A fitted model's guesses for real and hypothetical materials (not first-principles results):

[ML-DFT-r2SCAN] MgAu4Al2 (space group P63/mmc): elastic constant (C44) = 30 GPa
[ML-DFT-r2SCAN] La6MgGa7Cu2 (space group P-4): elastic constant (C44) = 37 GPa